Neural-network predictions:

With ML-r2SCAN with HSE06 band edges, we obtain for BeCu on silicon(110) (remark: this method failed a lab check) a Schottky barrier to the conduction band of 0.50 eV.